Compound & Space group & Functional & Surface energy [J/m²] \\
\hline
Al₂BiP(0 0 1) & I4̄2d, No. 122 & ML-r2SCAN+rVV10 & 1.01 \\